Surrogate-model predictions for materials that may not exist (not calculations):

ML-r2SCAN+rVV10 gives glassy Se<sub>62</sub>Si<sub>20</sub>Ge<sub>18</sub> (remark: a learned potential made the glass) a density of 3.76 g/cm³.
ML-DFT-r2SCAN predicts that melt-quenched amorphous Co<sub>59</sub>Zr<sub>17</sub>Fe<sub>15</sub>B<sub>9</sub> (remark: a learned potential made the glass) has a density of 7.96 g/cm³.